Calculated results with some random noise added

Within approximate hybrid DFT (HSE06), Mg on Al's site next to interstitial Cu in alpha-Al2O3 (R-3c) (remark: Mg_Al–Cu_i can rearrange into a lower defect) is found to have an E_bind ((Mg_Al-Cu_i)⁰ formed from Mg_Al⁻¹ + Cu_i⁺¹, positive = bound) of 0.59 eV.

A N dopant on an O site next to a Nb dopant on a Hf site in m-HfO2 was studied in approximate hybrid DFT (HSE06), where its E_bind ((N_O-Nb_Hf)⁻¹ formed from N_O⁻¹ + Nb_Hf⁰, positive = bound) equals 0.2 eV.

A S dopant on a C site next to interstitial O in 4H-CSi was studied in approximate hybrid DFT (HSE06), where its E_bind (EF = Ev + Eg/2, positive = bound) equals 0.1 eV.

As on Si's site next to Pt on Si's site in diamond cubic Si (Fd-3m) was studied in approximate hybrid DFT (HSE06), where its acceptor ionization energy (0/-1) equals 1.1 eV.

Within approximate hybrid DFT (HSE06), a Fe dopant on a Ga site next to a Hf dopant on a Ga site in beta-Ga2O3 is found to have an E_bind ((Fe_Ga-Hf_Ga)⁰ formed from Fe_Ga⁻¹ + Hf_Ga⁺¹, positive = bound) of 0.35 eV.

P on a lattice site next to Sb on a lattice site in diamond-cubic Ge (Fd-3m, #227) was studied in approximate hybrid DFT (HSE06), where its E_bind (EF = Ev + Eg/2, positive = bound) equals -0.36 eV.

Diffusion of N-site S via N vacancies in BN (F-43m, #216) (zinc-blende, +2 charge state) was studied in approximate DFT (r2SCAN), where its migration energy (Em) for three-dimensional transport equals 7.21 eV.